formula  symmetry  theory  theoretical maximum power conversion efficiency of a 0.5 μm thick solar cell from direct absorption [%]
Fr4MnPu3O12  Im-3m  ML-r2SCAN shifted to the HSE06 gap  13.6
F4 Fe1 Ga2 S6 Sr4  Pnma  ML-r2SCAN shifted to the HSE06 gap  0.6
K2HgAcF8  P-1  ML-r2SCAN shifted to the HSE06 gap  10.2
Bi3 Sb1 Se6  Cmc21  ML-r2SCAN+rVV10 shifted to the HSE06 gap  25.9
Bi1 P2 Rb3 S8  P21  ML-r2SCAN+rVV10 shifted to the HSE06 gap  2.7
FePaBO5  C2/c  ML-r2SCAN+U shifted to the HSE06 gap  3.3
Ca1 O3 Ti1  Amm2  ML-r2SCAN shifted to the HSE06 gap  0.0
B3 Cl3 S3  P1  ML-r2SCAN shifted to the HSE06 gap  0.0
ordered LiGa0.25In0.75S2  R-3m  ML-r2SCAN shifted to the HSE06 gap  5.5
F6 Na2 Rb1 Tl1  R3  ML-r2SCAN shifted to the HSE06 gap  0.0
Cs4 F15 Fe1 Fr2 Mo2  P4/mmm  ML-r2SCAN shifted to the HSE06 gap  1.6
Ba2InO3F  P4/nmm  ML-r2SCAN shifted to the HSE06 gap  0.0